amorphous SiO2/HfO2 with an oxide layer of 50% W and 50% Zr | ML-r2SCAN (remark: a learned potential made the glass; this method failed a lab check; the HfO2 is largely crystalline) | ΔV$_{T}$ -0.150 V
(Tb,Ce)O$_{x}$-inserted amorphous SiO$_{2}$/HfO$_{2}$ (inserted cations: 75% Tb, 25% Ce) | ML-r2SCAN (remark: a learned potential made the glass; this method failed a lab check; the HfO2 is largely crystalline) | ΔV$_{T}$ -0.453 V
(Zr,Hg)O$_{x}$-inserted amorphous SiO$_{2}$/HfO$_{2}$ (inserted cations: 75% Zr, 25% Hg) | ML-r2SCAN (remark: a learned potential made the glass; this method failed a lab check; the HfO2 is largely crystalline) | ΔV$_{T}$ -0.457 V
(Pr,W)O$_{x}$-inserted amorphous SiO$_{2}$/HfO$_{2}$ (inserted cations: 50% Pr, 50% W) | ML-r2SCAN (remark: a learned potential made the glass; this method failed a lab check; the HfO2 is largely crystalline) | ΔV$_{T}$ -0.383 V
amorphous SiO2/HfO2 with an oxide layer of 75% V and 25% Ag | ML-r2SCAN (remark: a learned potential made the glass; this method failed a lab check; the HfO2 is largely crystalline) | ΔV$_{T}$ -0.426 V
amorphous SiO2/HfO2 with an oxide layer of 50% Lu and 50% La | ML-r2SCAN (remark: a learned potential made the glass; this method failed a lab check; the HfO2 is largely crystalline) | ΔV$_{T}$ -0.449 V
(Ti,Ge)O$_{x}$-inserted amorphous SiO$_{2}$/HfO$_{2}$ (inserted cations: 75% Ti, 25% Ge) | ML-r2SCAN (remark: a learned potential made the glass; this method failed a lab check; the HfO2 is largely crystalline) | ΔV$_{T}$ -0.081 V
(Ga,In)O$_{x}$-inserted amorphous SiO$_{2}$/HfO$_{2}$ (inserted cations: 50% Ga, 50% In) | ML-r2SCAN (remark: a learned potential made the glass; this method failed a lab check; the HfO2 is largely crystalline) | ΔV$_{T}$ -0.037 V
(Ga,Tc)O$_{x}$-inserted amorphous SiO$_{2}$/HfO$_{2}$ (inserted cations: 50% Ga, 50% Tc) | ML-r2SCAN (remark: a learned potential made the glass; this method failed a lab check; the HfO2 is largely crystalline) | ΔV$_{T}$ -0.064 V
(La,Sn)O$_{x}$-inserted amorphous SiO$_{2}$/HfO$_{2}$ (inserted cations: 50% La, 50% Sn) | ML-r2SCAN (remark: a learned potential made the glass; this method failed a lab check; the HfO2 is largely crystalline) | ΔV$_{T}$ -0.366 V
(Ac,Ce)O$_{x}$-inserted amorphous SiO$_{2}$/HfO$_{2}$ (inserted cations: 75% Ac, 25% Ce) | ML-r2SCAN (remark: a learned potential made the glass; this method failed a lab check; the HfO2 is largely crystalline) | ΔV$_{T}$ -0.563 V
(Li,Zr)O$_{x}$-inserted amorphous SiO$_{2}$/HfO$_{2}$ (inserted cations: 50% Li, 50% Zr) | ML-r2SCAN (remark: a learned potential made the glass; this method failed a lab check; the HfO2 is largely crystalline) | ΔV$_{T}$ -0.561 V
amorphous SiO$_{2}$–HfO$_{2}$ dielectric stack whose aluminum oxide interlayer contains 10.9×10¹⁴ cations per square centimetre | ML-r2SCAN (remark: a learned potential made the glass; this method failed a lab check; the HfO2 is largely crystalline) | ΔV$_{T}$ 0.200 V
BeO_x-inserted amorphous SiO$_{2}$/HfO$_{2}$ | ML-r2SCAN (remark: a learned potential made the glass; this method failed a lab check; the HfO2 is largely crystalline) | ΔV$_{T}$ 0.054 V
amorphous SiO2/HfO2 with an oxide layer of In | ML-r2SCAN (remark: a learned potential made the glass; this method failed a lab check; the HfO2 is largely crystalline) | ΔV$_{T}$ -0.168 V
(Al,Ti)O$_{x}$-inserted amorphous SiO$_{2}$/HfO$_{2}$ (inserted cations: 50% Al, 50% Ti) | ML-r2SCAN (remark: a learned potential made the glass; this method failed a lab check; the HfO2 is largely crystalline) | ΔV$_{T}$ 0.081 V
amorphous SiO2/HfO2 with an oxide layer of 75% Mg and 25% B | ML-r2SCAN (remark: a learned potential made the glass; this method failed a lab check; the HfO2 is largely crystalline) | ΔV$_{T}$ -0.288 V
(Sr,Al)O$_{x}$-inserted amorphous SiO$_{2}$/HfO$_{2}$ (inserted cations: 75% Sr, 25% Al) | ML-r2SCAN (remark: a learned potential made the glass; this method failed a lab check; the HfO2 is largely crystalline) | ΔV$_{T}$ -0.889 V
(Al,Ta)O$_{x}$-inserted amorphous SiO$_{2}$/HfO$_{2}$ (inserted cations: 50% Al, 50% Ta) | ML-r2SCAN (remark: a learned potential made the glass; this method failed a lab check; the HfO2 is largely crystalline) | ΔV$_{T}$ 0.065 V
(Sc,Y)O$_{x}$-inserted amorphous SiO$_{2}$/HfO$_{2}$ (inserted cations: 50% Sc, 50% Y) | ML-r2SCAN (remark: a learned potential made the glass; this method failed a lab check; the HfO2 is largely crystalline) | ΔV$_{T}$ -0.261 V
(Po,C)O$_{x}$-inserted amorphous SiO$_{2}$/HfO$_{2}$ (inserted cations: 75% Po, 25% C) | ML-r2SCAN (remark: a learned potential made the glass; this method failed a lab check; the HfO2 is largely crystalline) | ΔV$_{T}$ -0.958 V
(Bi,Ta)O$_{x}$-inserted amorphous SiO$_{2}$/HfO$_{2}$ (inserted cations: 50% Bi, 50% Ta) | ML-r2SCAN (remark: a learned potential made the glass; this method failed a lab check; the HfO2 is largely crystalline) | ΔV$_{T}$ -0.465 V
(Nb,W)O$_{x}$-inserted amorphous SiO$_{2}$/HfO$_{2}$ (inserted cations: 75% Nb, 25% W) | ML-r2SCAN (remark: a learned potential made the glass; this method failed a lab check; the HfO2 is largely crystalline) | ΔV$_{T}$ -0.226 V
(Mo,V)O$_{x}$-inserted amorphous SiO$_{2}$/HfO$_{2}$ (inserted cations: 50% Mo, 50% V) | ML-r2SCAN (remark: a learned potential made the glass; this method failed a lab check; the HfO2 is largely crystalline) | ΔV$_{T}$ -0.246 V